{"compound": "melt-quenched amorphous Si0.42Y0.4Al0.18O1.71", "method": "ML-r2SCAN", "remark": "a learned potential made the glass", "per-atom formation energy [eV/atom]": -3.33}
{"compound": "Mo2P4O15", "space_group": "P21/c", "method": "ML-r2SCAN", "electron effective mass [m0]": 16.1}
{"compound": "Al(110)/1L GeS contact", "method": "ML-r2SCAN+rVV10", "unrelaxed W_sep [J m-2]": 1.12}
{"compound": "TlMnGaF6", "space_group": "P312", "method": "ML-HSE06", "predicted band gap [eV]": 4.92}
{"compound": "AgBi3At3BrCl6", "space_group": "Fd-3m", "method": "ML-r2SCAN+rVV10", "electron effective mass [m0]": 0.46}
{"compound": "SrNb2InCu3Rh3", "space_group": "Pm", "method": "ML-r2SCAN", "plasma frequency [eV]": 2.64}
{"compound": "Cr2TeSe2", "space_group": "Immm", "method": "ML-r2SCAN", "E_f [eV/atom]": -0.67}
{"compound": "CuAl2(101) (I4/mcm) contact on Pr2O2S(01-11) (P-3m1)", "method": "ML-r2SCAN+rVV10 with HSE06 band edges", "remark": "this method failed a lab check; 4f levels left out", "n-type Schottky barrier height [eV]": 0.92}
{"compound": "Sr5Mg2Zn", "space_group": "Pbam", "system": "(010) facet", "method": "ML-r2SCAN", "workfunction [eV]": 2.70}
{"compound": "TiIr on 4H-SiC(0001)", "method": "ML-r2SCAN with HSE06 band edges", "remark": "this method failed a lab check", "n-type Schottky barrier height [eV]": 1.22}
{"compound": "LiCr4InSe2S6", "space_group": "F222", "method": "ML-r2SCAN+rVV10", "remark": "without LO-TO splitting", "highest Γ-point phonon frequency [cm^-1]": 384}
{"compound": "Cs8O3Br2", "space_group": "C2/m", "system": "(100) surface", "method": "ML-r2SCAN+rVV10", "VBM depth below vacuum [eV]": 2.05}
{"compound": "NaPmNi4", "space_group": "F-43m", "method": "ML-r2SCAN", "bulk modulus [GPa]": 112}
{"compound": "LiAg2In", "space_group": "Fm-3m", "system": "(100) facet", "method": "ML-RPBE", "nitrogen adsorption energy calculated with the RPBE functional [eV]": 1.21}
{"compound": "BeSiTcOF10", "space_group": "P21/m", "method": "ML-HSE06", "optical permittivity ε_opt": 2.17}
{"compound": "melt-quenched amorphous Ga20S4Sb25Te51", "method": "ML-r2SCAN with HSE06's shift", "remark": "a learned potential made the glass; this method failed a lab check", "predicted Tauc gap [eV]": 0.79}
{"compound": "Mn3In2Cu3Au12", "space_group": "P4/mnc", "method": "ML-r2SCAN", "shear modulus [GPa]": 27.4}
{"compound": "WS2", "space_group": "P63/mmc", "system": "As on S's site", "method": "an ML model of the study of a defect (r2SCAN+rVV10, against HSE06's band edges)", "remark": "further charges may be stable", "defect formation energy E_f (EF at midgap, most favorable chemical potentials) [eV]": 0.29}
{"compound": "W(110)/1L α-In2Se3 (tetrahedral In down) contact", "method": "ML-r2SCAN+rVV10 with HSE06 band edges", "remark": "this method failed a lab check", "n-type Schottky barrier height [eV]": 0.49}
{"compound": "CaGd2H2(CO3)2", "space_group": "R-3m", "method": "ML-r2SCAN+rVV10", "E_f [eV/atom]": -2.33}
{"compound": "Hf5Ge3 on InAlAs2(001)", "method": "ML-r2SCAN with HSE06 band edges", "remark": "this method failed a lab check", "n-type Schottky barrier height [eV]": 0.57}
{"compound": "Zr6Sc12As5N15", "space_group": "P-6", "method": "ML-r2SCAN", "shear modulus [GPa]": 97}
{"compound": "Fe(110)/1L BiOCl contact", "method": "ML-r2SCAN+rVV10 with HSE06 band edges", "remark": "this method failed a lab check", "n-type Schottky barrier height [eV]": -0.40}
{"compound": "K2NiP2", "space_group": "Cmcm", "method": "ML-r2SCAN", "bulk modulus [GPa]": 27.7}